Crystal	Space group	Theory	Result
rhombohedral MnInRh2O6	R3	ML-r2SCAN meta-GGA	bulk elastic modulus 205 GPa
tetragonal Ag4V3Rh	P4/mmm	ML-r2SCAN meta-GGA	ω_p 3.3 eV